At the ML-HSE06, on the structure from r2SCAN+U level, Na₂CaTiO₄ (P2/c, no. 13) shows a clamped-ion dielectric permittivity ε(∞) of 3.47. At the ML-r2SCAN+rVV10 level, MgAl₂GeN₄ (R3, no. 146) shows a Tr(κ_L)/3 of the isotopically pure material at 300 K (BTE, r2SCAN functional) of 82 W/m·K. At the ML-r²SCAN level, RuSbP (Pmn21) (at 300 K) shows a lattice contribution to thermal conductivity in the isotopically pure limit of 28.6 W/m·K. At the ML-r2SCAN+rVV10 level, the Os(0001)/B₂O₃(011̄1) interface (remark: this method failed a lab check) shows a work of separation of 0.54 J/m².